crystal; theory; remark; work of separation [J/m²]
film of Ru(0001) on PdSi(011); ML-r2SCAN+rVV10; this method failed a lab check; 3.82
film of Sn(100) on WSi2(001); ML-r2SCAN+rVV10; this method failed a lab check; 1.71
film of Al3Sc(111) on Ta-terminated Ta2N(0001); ML-r2SCAN+rVV10; this method failed a lab check; 4.21
film of Ag(001) on ZnGa2O4(001); ML-r2SCAN+rVV10; this method failed a lab check; 0.99
film of Ga(010) on CaTiO3(100); ML-r2SCAN+rVV10; this method failed a lab check; 0.89
film of AgMg(110) on Nb2C(01−11); ML-r2SCAN+rVV10; this method failed a lab check; 2.37
film of W(110) on baddeleyite-type ZrO2(001); ML-r2SCAN+rVV10; this method failed a lab check; 2.19
film of Rh(001) on PbWO4(101); ML-r2SCAN+rVV10; this method failed a lab check; 1.00
film of Os(0001) on Si2N2O(010); ML-r2SCAN+rVV10; this method failed a lab check; 2.44
film of Ir(001) on V2C(110); ML-r2SCAN+rVV10; this method failed a lab check; 5.53
film of Cd(0001) on Ta-terminated tungsten carbide-type TaN(10−12); ML-r2SCAN+rVV10; this method failed a lab check; 2.52
film of K(110) on Pt-terminated PtCoO2(0001); ML-r2SCAN+rVV10; this method failed a lab check; 2.13
film of K(110) on LiTaO3(10−10); ML-r2SCAN+rVV10; this method failed a lab check; 0.63
film of Rh(111) on V-terminated VB2(0001); ML-r2SCAN+rVV10; this method failed a lab check; 6.17
film of TiAl(101) on rutile-type GeO2(110); ML-r2SCAN+rVV10; this method failed a lab check; 2.35
Pb(111) on V-ended V3Si(111) (A15 structure); ML-r2SCAN+rVV10; this method failed a lab check; 2.15
film of RuAl(110) on SrMoO4(112); ML-r2SCAN+rVV10; this method failed a lab check; 0.89
Pt3Sn(111) on Zr-ended Zr2SnC(0001) (211 MAX structure); ML-r2SCAN+rVV10; this method failed a lab check; 4.82
film of CoAl(110) on PbF2(110); ML-r2SCAN+rVV10; this method failed a lab check; 0.78
film of Sr(111) on Sr2TiO4(001); ML-r2SCAN+rVV10; this method failed a lab check; 0.95
Ni(111) on MoSi-ended Mo3Si(001) (A15 structure); ML-r2SCAN+rVV10; this method failed a lab check; 4.28
film of Pt(111) on KTaO3(110); ML-r2SCAN+rVV10; this method failed a lab check; 0.90
film of Ir(111) on La2SiO5(−101); ML-r2SCAN+rVV10; this method failed a lab check; 1.17
film of Mg(0001) on β-gallia-type Ga2O3(100); ML-r2SCAN+rVV10; this method failed a lab check; 0.90